Estimated by a model fitted to DFT

| Compound | Symmetry | Case | Functional | Remark | Result |
|---|---|---|---|---|---|
| monoclinic HfO2 | P21/c, monoclinic | niobium on the hafnium site next to tantalum on the hafnium site (Nb(Hf)–Ta(Hf)) | ML-predicted HSE06 hybrid DFT | shallow levels aren't counted | (−1/−2) level's depth below the conduction band minimum 0.31 eV |
| m-ZrO2 | - | gallium on the zirconium site next to an interstitial chlorine atom (Ga(Zr)–Cl(i)) | estimated HSE06 hybrid DFT | shallow levels aren't counted | (0/−1) level's depth below the conduction band minimum 2.58 eV |